Machine-learning estimates, not calculations

Q: What does ML-predicted HSE06 give for a Mg_Ga substitution paired with Mg substituting for Ga in zinc-blende GaAs in F-43m (remark: shallow levels aren't counted)?
A: The -1/-2 level relative to the VBM is 0.27 eV.